Estimates, from a fitted model

For each compound: ML-estimated atomic volume [Å^3]; ML-estimated coefficient of thermal conductivity [W/(cm K)]; ML-estimated Debye temperature [kelvin]; ML-estimated formation enthalpy per atom [eV/atom]
Li3CdC2ON3Cl2 (P21/c): 15.2 0.0138 277 -1.02
Sr2YCr2FeO9: 12.0 0.0249 499 -2.76
Ge3H6ON8: 10.9 0.0268 333 -0.11
CeNd4Ga12: 21 0.121 296 -0.66
NdSnO3: 14.7 0.0236 359 -2.78
Na3Lu(PO4)2: 12.2 0.0209 456 -2.89
RbAgSe: 28 0.0088 176 -0.79
CoCs4O3: 28 0.0079 143 -1.36
LaAs2H2CO6: 13.1 0.0170 304 -1.74
YNi2.4Pd0.6Al9: 16.3 0.308 535 -0.51
Sn2Sb2Te5: 32 0.0054 168 -0.24
V7H5Se2IO16: 12.3 0.0165 363 -1.88
K2C6O5Br2H4: 14.2 0.0168 229 -0.78
HoSnGa: 23 0.178 258 -0.64
BaNi4O: 14.7 0.152 290 -0.65
YRu5: 16.3 0.234 350 -0.05